Machine-learning estimates, not calculations

ML-HSE06 run on zinc-blende SiGe, vanadium interstitial complexed with C substituting for Si, ordered alloy finished: Eb (> 0 is attractive) for neutral pair from neutral constituents = 0.45 eV
ML-predicted HSE06 run on zinc-blende boron nitride, C(B)–Ag(B) pair finished: Eb (> 0 is attractive) for Ag(B) (q = 0) + C(B) (q = +1) -> (Ag(B)–C(B)) (q = +1) = 0.7 eV
ML-predicted HSE06 run on anatase (titania), K(i)–Nb(Ti) pair finished: Eb (> 0 is attractive) for Nb(Ti) (q = +1) + K(i) (q = +1) -> (Nb(Ti)–K(i)) (q = +2) = -0.12 eV
surrogate HSE06 run on alpha-quartz silicon dioxide, Na(i)–F(O) pair finished: Eb (> 0 is attractive) for F(O) (q = +1) + Na(i) (q = +1) -> (F(O)–Na(i)) (q = +2) = -1.07 eV
ML-estimated HSE06 run on monoclinic InGaZnO4 (indium gallium zinc oxide) (space group P2/m), Ca(Zn)–Be(Zn) pair, ordered alloy finished: Eb (> 0 is attractive) for p-type limit, EF = Ev = 0.24 eV
estimated HSE06 run on rutile germanium oxide (space group P42/mnm), P(Ge)–Ga(Ge) pair finished: Eb (> 0 is attractive) for Ga(Ge) (q = -1) + P(Ge) (q = +1) -> (Ga(Ge)–P(Ge)) (q = 0) = 0.55 eV
ML-predicted HSE06 run on bixbyite indium sesquioxide (space group Ia-3), Y(In)–Be(In) pair finished: Eb (> 0 is attractive) for Be(In) (q = 0) + Y(In) (q = 0) -> (Be(In)–Y(In)) (q = 0) = 0.28 eV
ML-predicted HSE06 run on cubic yttrium(III) oxide (space group Ia-3), Se(O)–F(O) pair finished: Eb (> 0 is attractive) for F(O) (q = -1) + Se(O) (q = 0) -> (F(O)–Se(O)) (q = -1) = 0.61 eV
surrogate HSE06 run on wurtzite gallium(III) nitride, H(i)–W(Ga) pair finished: Eb (> 0 is attractive) for p-type limit, EF = Ev = -1.2 eV
surrogate HSE06 run on alpha-germanium, Zn(Ge)–In(Ge) pair finished: Eb (> 0 is attractive) for In(Ge) (q = -1) + Zn(Ge) (q = -2) -> (In(Ge)–Zn(Ge)) (q = -3) = -0.88 eV
surrogate HSE06 run on α-aluminium oxide, Nb(Al)–Ca(Al) pair finished: Eb (> 0 is attractive) for Ca(Al) (q = -1) + Nb(Al) (q = -2) -> (Ca(Al)–Nb(Al)) (q = -3) = -0.47 eV
ML-predicted HSE06 run on diamond cubic elemental silicon, Mn(i)–In(Si) pair finished: Eb (> 0 is attractive) for In(Si) (q = -1) + Mn(i) (q = +1) -> (In(Si)–Mn(i)) (q = 0) = 0.71 eV
ML-predicted HSE06 run on MgO (space group Fm-3m), Ba on Mg's site next to interstitial Li finished: Eb (> 0 is attractive) for Ba(Mg) (q = 0) + Li(i) (q = +1) -> (Ba(Mg)–Li(i)) (q = +1) = 0.07 eV
ML-estimated HSE06 run on wurtzite aluminium nitride, vanadium interstitial complexed with Hf substituting for Al finished: Eb (> 0 is attractive) for n-type limit, EF = Ec = 1.54 eV
ML-predicted HSE06 run on zinc-blende GaAs (space group F-43m), N on As's site next to interstitial Na finished: Eb (> 0 is attractive) for N(As) (q = 0) + Na(i) (q = +1) -> (N(As)–Na(i)) (q = +1) = -0.13 eV
surrogate HSE06 run on wurtzite BeO (space group P63mc), Ge on Be's site next to interstitial Co finished: Eb (> 0 is attractive) for p-type limit, EF = Ev = -3.66 eV